Rough figures, taken from calculations and perturbed at random.

For substitutional Te on the As site at the In0.25Ga0.75As/GaAs(001) interface (impurity sheet density 0.78×10¹⁴ cm⁻²), the approximate r2SCAN ΔE_seg (In0.25Ga0.75As bulk → interface) is about -0.06 eV.
For Sb substituting for Si in atomic layer 2 of the interface between amorphous Mo0.33Si0.67 and Si (site 3, coordinated by 1 Mo and 4 Si, sample 1), the Φ_Bn shift at the approximate HSE06 with spin–orbit coupling level of theory is 0.1 eV.
The approximate HSE06 data give the transition level ε(3+/2+) measured from the VBM for a nearest-neighbor C_O–Y_Zr pair in m-ZrO2 as about 3.23 eV.
Within approximate r2SCAN+rVV10, the work of separation W_sep for the gallium(010)/niobium pentoxide (111) interface (remark: this method failed a lab check: a work of adhesion's change between two substrates) comes to 1.17 J m⁻².
For the In-for-Al or In-for-Ga substitution at the heterointerface of Al0.25Ga0.75As on (001)-oriented GaAs (impurity sheet density 1.56×10¹⁴ cm⁻²), the energy change on moving the impurity from the main interface site to the Al site in the bulk of Al0.25Ga0.75As expected from approximate r2SCAN is 0.02 eV.
In approximate r2SCAN+rVV10 with HSE06 band edges, the valence-band edge of Ta3N5 above that of K2Se3 associated with tantalum(V) nitride (001)/potassium triselenide (100) is about -0.57 eV.
System: the magnesium chloride/MoSi2N4 vdW heterojunction (remark: this method failed a lab check: barrier for holes); functional: approximate r2SCAN+rVV10 with HSE06 band edges; valence-band edge of MoSi2N4 above that of MgCl2: about 3.3 eV.
For a nearest-neighbor Cd_Ga–Cd_Ga pair in wurtzite GaN (P6_3mc), the approximate HSE06 binding energy for neutral pair from neutral constituents (energy released on pairing) is 0.19 eV.
We consider Cd in place of Al, Ga or In at the interface of In0.5Al0.5P on In0.5Ga0.5P(001) (0.78×10¹⁴ per cm²), for which the approximate r2SCAN ΔE_seg (In0.5Ga0.5P bulk → interface) is about 0.07 eV.
The approximate HSE06 value of the binding energy for neutral pair from neutral constituents (energy released on pairing) for Be on Ga's site next to Zn on Ga's site in zinc-blende GaSb (F-43m) is about -0.33 eV.
Modelling substitutional S on Ge or Si sites at the Si/Si0.75Ge0.25(001) heterointerface (impurity sheet density 0.83×10¹⁴ cm⁻²) (remark: the alloy is an ordered stand-in) with approximate r2SCAN, one finds that the segregation energy from bulk Si is 0.0 eV.
Approximate HSE06 with spin–orbit coupling valence-band edge of In0.25Al0.75As above that of In0.5625Ga0.4375As0.8125Sb0.1875 for an InxAl1−xAs (x = 0.25)/In0.5625Ga0.4375As0.8125Sb0.1875 heterostructure, coherently strained to (001)-oriented InP: -0.68 eV.
The approximate HSE06 data give the binding energy for E_F at the CBM (energy released on pairing) for a nearest-neighbor Ca_La–N_O pair in rhombohedral LaAlO3 as about 0.02 eV.
